These calculated values have been blurred a little, so none is exact

4H-SiC, C-site B with an adjacent C vacancy with charge -1
functional: approximate HSE06
long-range migration barrier (within the (0 0 1) plane): 3.8 eV

monoclinic HfO2, Sn at a Hf site beside Mg substituting for Hf
functional: approximate HSE06
neutral binding energy: 0.49 eV

θ-Al2O3, nearest-neighbour pair of a single O vacancy and F occupying one O site
functional: approximate HSE06
binding energy with the Fermi level at the conduction band's bottom: 0.66 eV

α-quartz SiO2, single K interstitial adjacent to Mg occupying one Si site
functional: approximate HSE06
remark: the host may rearrange around Mg_Si–K_i(-3); Mg_Si–K_i(-3) may not be converged; at or just beyond a band edge in HSE06
transition level above valence band (-1/-3): 7.6 eV

HfZrO4 in Pc, complex of the C-on-O substitution and the W_Hf substitutional defect at nearest-neighbour separation, an ordered alloy
functional: approximate HSE06
binding energy associated with C_O(-2) + W_Hf(0) → C_O–W_Hf(-2): 0.5 eV

beta-Ga2O3, Be_Ga-Be_Ga pair
functional: approximate HSE06
remark: the host may rearrange around Be_Ga–Be_Ga(+1)
ε(+1/0) referenced to the valence band edge: 1.2 eV

monoclinic ZrO2, single F atom replacing O immediately neighbouring the Nb-on-Zr substitution
functional: approximate HSE06
pair binding energy (F_O(+1) + Nb_Zr(0) → F_O–Nb_Zr(+1)): 0.05 eV

Si, H interstitial with charge -1, diamond-cubic
functional: approximate r2SCAN
energy barrier for diffusion (excluding formation) (in all three dimensions): 0.02 eV